Estimated by a model fitted to DFT

sapphire (Al2O3), Cl at an interstitial site immediately neighbouring Zn substituting for Al | surrogate HSE06 | binding energy of the +3 complex 0.18 eV
baddeleyite-type HfO2, Te substituting for O paired with an extra Fe atom between lattice sites at nearest-neighbour distance | ML-predicted HSE06 | binding energy (positive if they attract) (Te_O(+2) + Fe_i(+3) → Te_O–Fe_i(+5)) -0.65 eV